| compound | space group | system | functional | remark | result |
|---|---|---|---|---|---|
| Na2Zn2Se3 | P21/c | - | ML-r²SCAN | - | mean electron mass 0.187 electron masses |
| largely disordered Cr₃Ca electrode on ZrO₂ | - | - | ML-r²SCAN | a learned potential made the glass | unrelaxed work of separation 4.19 J/m² |
| film of CrB(021) (Cmcm) on ZnSe₂(100) (Pa-3) | - | - | ML-r2SCAN+rVV10 | this method failed a lab check | work of separation 2.79 J/m² |
| intermetallic CaCo₃ | R-3m, no. 166 | (0001) facet | ML-r²SCAN | - | surface energy 1.03 J/m² |
| Cd₂GeAs₄ | Pnma, no. 62 | - | ML-r²SCAN | without LO-TO splitting | top optical phonon 285 cm⁻¹ |
| Sc₃HfO (scandium hafnium oxide) | P4/mmm, no. 123 | (100) facet | ML-r2SCAN+rVV10 | - | work function 3.23 eV |
| 1L-PbI₂ contacted by RhTe₂ | - | - | ML-r2SCAN+rVV10 with HSE06 band edges | this method failed a lab check | electron barrier 0.78 eV |
| GeSiTe3 | R3 | - | ML-HSE06 | - | estimated band gap 1.40 eV |